Estimated by a model fitted to DFT

A-type La$_2$O$_3$, Re$_\text{La}$–Mn$_\text{i}$ complex by ML-HSE06 => pairing energy for Re$_\text{La}^{0}$ + Mn$_\text{i}^{-1}$ → (Re$_\text{La}$–Mn$_\text{i}$)$^{-1}$ (positive if bound) 1.63 eV